Surrogate-model predictions

1. ZnTe, (Ta<sub>Zn</sub>–Cr<sub>i</sub>) defect complex: ML-predicted DFT-HSE06 association energy for neutral defects (positive if bound) 0.47 eV
2. CuAu-I ordered In<sub>0.5</sub>Ga<sub>0.5</sub>As, (C<sub>As</sub>–Ni<sub>i</sub>) defect complex, an ordered alloy: ML-predicted DFT-HSE06 association energy for (C<sub>As</sub>–Ni<sub>i</sub>)<sup>+</sup> formed from C<sub>As</sub><sup>-</sup> + Ni<sub>i</sub><sup>2+</sup> (positive if bound) 0.8 eV
3. ordered Hf<sub>0.5</sub>Zr<sub>0.5</sub>O<sub>2</sub> [Pc], (S<sub>O</sub>–W<sub>Zr</sub>) defect complex, an ordered alloy: ML-predicted DFT-HSE06 association energy for (S<sub>O</sub>–W<sub>Zr</sub>)<sup>-</sup> formed from S<sub>O</sub><sup>0</sup> + W<sub>Zr</sub><sup>-</sup> (positive if bound) 0.8 eV
4. Si, (Cl<sub>i</sub>–H<sub>i</sub>) defect complex: surrogate DFT-HSE06 association energy for neutral defects (positive if bound) 2.15 eV
5. InGaZnO<sub>4</sub> [P2/m], (Sb<sub>Ga</sub>–Be<sub>i</sub>) defect complex, an ordered alloy: ML-predicted DFT-HSE06 association energy for (Sb<sub>Ga</sub>–Be<sub>i</sub>)<sup>4+</sup> formed from Sb<sub>Ga</sub><sup>2+</sup> + Be<sub>i</sub><sup>2+</sup> (positive if bound) -1.47 eV
6. A-type La<sub>2</sub>O<sub>3</sub>, (Br<sub>O</sub>–v<sub>La</sub>) defect complex: ML-estimated DFT-HSE06 association energy for neutral defects (positive if bound) 5.97 eV
7. 4H-SiC, (Au<sub>C</sub>–La<sub>C</sub>) defect complex: estimated DFT-HSE06 association energy for neutral defects (positive if bound) 1.68 eV
8. h-BN [P63/mmc], La on B's site next to a vacancy of N: estimated DFT-HSE06 association energy for E<sub>F</sub> = E<sub>v</sub> + E<sub>g</sub>/2 (positive if bound) 3.95 eV